compound; symmetry; functional; heat of formation [eV per atom]
CuNi2(PO4)2; P-1; ML-r²SCAN+U; -1.9
La2BiO2; Cmme; ML-DFT (r2SCAN); -3.0
CdAg2Sc; #225; ML-DFT (r2SCAN); -0.2
Zn35Sc2YDy9; #139; ML-DFT (r2SCAN); -0.4
Ag3BaSe3; #11; ML-r²SCAN+rVV10; -0.7
MnNiLi2H6; #225; ML-DFT (r2SCAN); -0.2
Ag25Ga6In5Sb4; #71; ML-DFT (r2SCAN); 0.0
Os2Hg2Zr3Hf; #221; ML-DFT (r2SCAN); -0.3